Machine-learning estimates, not calculations

{"formula": "diamond cubic Si", "sg": "Fd-3m", "case": "interstitial Fe next to interstitial O", "xc": "ML-predicted HSE", "remark": "shallow levels aren't counted", "transition level above valence band (+1/0) [eV]": 0.75}
{"formula": "rutile TiO2", "sg": "P42/mnm", "case": "Zn on Ti's site next to a vacancy of O", "xc": "ML-HSE", "binding energy (positive if they attract) (between neutral defects) [eV]": 5.53}
{"formula": "m-HfO2", "case": "(Ba_Hf–Sr_Hf) defect complex", "xc": "ML-HSE", "remark": "shallow levels aren't counted", "transition level above valence band (-2/-4) [eV]": 2.27}
{"formula": "α-SnO", "case": "(Be_Sn–Sc_Sn) defect complex", "xc": "estimated HSE", "binding energy (positive if they attract) (Fermi level at mid-gap) [eV]": 0.31}